## Fm-3m Ag(100) on P42/mnm SnO2(101)
ML-r2SCAN+rVV10 results
remark: this method failed a lab check
work of separation: 1.38 J m-2

## tetragonal AgScTe2 (110) in P-42_1m, No. 113
ML-r2SCAN+rVV10 results
surface energy γ: 0.55 J m-2

## La5Ga2Ge3Sb5 in Cmcm
ML-r2SCAN meta-GGA results
formation energy per atom: -0.94 eV atom⁻¹

## monoclinic SrBe5 in P2_1, No. 4
ML-GGA-PBEsol results
formation energy per atom: 0.12 eV atom⁻¹

## triclinic C6H15AgF6N3P in P-1, No. 2
ML-HSE06 hybrid DFT results
estimated electronic band gap: 5.08 eV

## Fe2TeS6 in C2/m
ML-r2SCAN+rVV10 results
estimated electronic band gap: 0.08 eV

## β-Al1.25In0.5Ga0.25O3–β-Al1.25In0.25Ga0.5O3 heterointerface grown on β-Al0.5Ga1.5O3(−201)
an ML model of a dielectric-dependent hybrid with spin–orbit coupling results
remark: this method failed a lab check
CBO (β-Al1.25In0.25Ga0.5O3 − β-Al1.25In0.5Ga0.25O3): 0.18 eV

## monoclinic Hf6C5O (001) in C2/m, No. 12
ML-r2SCAN meta-GGA results
work function Φ: 3.57 eV

## cubic PaAlBIrRu3 (100) in Pm-3m, No. 221
ML-r2SCAN meta-GGA results
surface energy γ: 2.35 J m-2

## hexagonal gallium mononitride (GaN) in P6_3mc, No. 186, interstitial Ni atom (Ni_i)
an ML model of the study of a defect (r2SCAN, against HSE06's band edges) results
remark: further charges may be stable
energy of formation of the defect with the Fermi energy at the gap centre, in the growth limit that favours it: 5.09 eV

## monoclinic Mg2CdZn2S5 in Pm, No. 6
ML-HSE06 hybrid DFT results
electronic dielectric constant: 4.51

## tetragonal ordered Mg0.75Cd0.25S in P-4m2, No. 115, antisite Cd on the S sublattice (CdS)
ML-DD-RSH-CAM results
remark: further charges may be stable
transition level ε(+/0) measured from the VBM: 3.22 eV